Machine-learning estimates, not calculations

formula & space group & case & method & remark & result \\
\hline
monoclinic HfO2 & - & Ag on Hf's site next to interstitial Cu & surrogate HSE06 & shallow levels aren't counted & +2/+1 ionization level above the VBM 0.62 eV \\
4H-SiC & - & Nb on Si's site next to O on C's site & ML-HSE06 & - & pair binding energy for a Fermi level at the valence band's top -0.37 eV \\
diamond cubic Si & Fd-3m & one Fe atom in an interstitial position next to Pd occupying one Si site & estimated HSE06 & shallow levels aren't counted & +1/0 charge-state transition energy above the VBM 0.46 eV \\
α-quartz SiO2 & - & O atom occupying a Si site paired with an O interstitial & ML-estimated HSE06 & - & binding energy with the Fermi level at mid-gap 3.74 eV \\
ZB GaAs & - & F_As-Cu_i complex & ML-HSE06 & - & pair binding energy for a Fermi level at the conduction band's bottom 1.58 eV \\
wurtzite GaN & - & La on Ga's site next to Mn on Ga's site & surrogate HSE06 & shallow levels aren't counted & 0/-1 level, VBM-referenced 1.84 eV \\